Machine-learning estimates for possibly hypothetical materials (not simulated directly):

orthorhombic CoNi5Mg5ZnH6 [Pmmm] by ML-hybrid DFT (HSE06) -> estimated bandgap 0.00 eV
monoclinic Cd3Se2S [Cc] by ML-DD-r2SCANH -> estimated bandgap 2.01 eV
orthorhombic Be3YbRhO6 [Pna21] by ML-hybrid DFT (HSE06) -> estimated bandgap 3.15 eV
monoclinic Gd15Ti9O40 [Pm] by ML-hybrid DFT (HSE06) -> estimated bandgap 1.77 eV
Li2ZnSiSe4 [Pmn21] by ML-DD-RSH-CAM with spin-orbit coupling -> estimated bandgap 3.86 eV
LaMg5Sb9Se9S11 [Cm] by ML-hybrid DFT (HSE06) -> estimated bandgap 1.77 eV
monoclinic KCaGd2Sc3O5Cl6 [Cm] by ML-hybrid DFT (HSE06) -> estimated bandgap 1.04 eV
tetragonal Ca4SiSe2 [I-42d] by ML-G0W0 with spin-orbit coupling -> estimated bandgap 1.78 eV
Ca(OH)2 [P21/c] by ML-hybrid DFT (HSE06) -> estimated bandgap 6.48 eV
Rb4B9S9 [Pbcm] by ML-HSE06+D3 -> estimated bandgap 3.72 eV
triclinic NiSc2SbO6 [P-1] by ML-hybrid DFT (HSE06) -> estimated bandgap 2.52 eV
orthorhombic NiN2TeO9 [Pnma] by ML-hybrid DFT (HSE06) -> estimated bandgap 3.98 eV